Estimates, from a fitted model

For each compound: ML-estimated formation enthalpy [eV/atom]; ML-estimated bulk modulus B [GPa]; ML-estimated average atomic volume [Å^3]; ML-estimated polycrystalline Young's modulus [GPa]
Al₂In₅As₄P₃ -0.42, 68, 25.1, 90
Na₃AuSe₂ -0.95, 24.2, 25.9, 28
Cs₂Se -1.32, 13.8, 44.1, 15
Rb₂MoSO₃ -1.94, 21.0, 22.7, 24
HfAl₀.₅Zn₂.₅ -0.35, 107, 16.32, 160
CeGa -0.65, 57, 26.1, 79
P3Pd5 -0.53, 151, 14.43, 100
YbIn2 -0.50, 52, 26.4, 73